{"compound": "Hf (0001)/1L-arsenene contact", "method": "ML-r2SCAN+rVV10", "unrelaxed work of separation [J/m²]": 3.5}